Machine-learning estimates, not calculations

| compound | theory | remark | W$_{sep}$ [J/m²] |
|---|---|---|---|
| rutile IrO$_2$(100) covered by cubic TiIr$_3$(110) | ML-r2SCAN+rVV10 | - | 3.7 |
| Cs2PtCl6 (100) covered by Nb5B6 (010) | ML-r2SCAN+rVV10 | this method failed a lab check: work of separation | 0.59 |
| α-SrTa$_2$O$_6$(100) covered by orthorhombic P(010) | ML-r2SCAN+rVV10 | - | 0.37 |
| orthorhombic BaZnF$_4$(010) covered by perovskite Ti$_3$AlC(110) | ML-r2SCAN+rVV10 | this method failed a lab check: work of separation | 1.66 |
| cubic CoSi$_2$(110) covered by C15 YPt$_2$(110) | ML-r2SCAN+rVV10 | - | 3.49 |
| tetragonal V$_3$B$_2$(201) covered by rhombohedral LaCuO$_3$(01$\bar{1}$2) | ML-r2SCAN+rVV10 | - | 6.39 |
| tetragonal Ba$_4$Sb$_2$O(001) covered by tetragonal TiAl$_3$(001) | ML-r2SCAN+rVV10 | this method failed a lab check: work of separation | 1.22 |
| cubic ZnGa$_2$O$_4$(100) covered by monoclinic HfTe$_3$(001) | ML-r2SCAN+rVV10 | this method failed a lab check: work of separation | 0.32 |
| rock-salt PaAs(100) covered by cubic V$_3$Ge(100) | ML-r2SCAN+rVV10 | - | 2.65 |
| orthorhombic TiP$_2$S$_6$(100) covered by cubic LaRh$_2$(100) | ML-r2SCAN+rVV10 | this method failed a lab check: work of separation | 2.16 |
| tetragonal Ba$_3$In$_2$O$_6$(001) covered by tetragonal ZnF$_2$(100) | ML-r2SCAN+rVV10 | - | 0.72 |
| orthorhombic Rb$_2$P$_3$(111) covered by cubic CoSi(110) | ML-r2SCAN+rVV10 | this method failed a lab check: work of separation | 0.95 |
| cubic Mo$_3$Ge(100) covered by tetragonal Nb$_4$O$_5$(100) | ML-r2SCAN+rVV10 | - | 4.32 |
| β-WP$_2$(021) covered by cubic SrHg(100) | ML-r2SCAN+rVV10 | - | 2.43 |
| film of Ni(001) on WO$_2$(100) (tugarinovite type) | ML-r2SCAN+rVV10 | this method has passed no lab check, and failed one on pairs that react | 2.59 |
| P3121 IrGe4(10-10) on P63/mmc Ti(10-10) | ML-r2SCAN+rVV10 | - | 3.92 |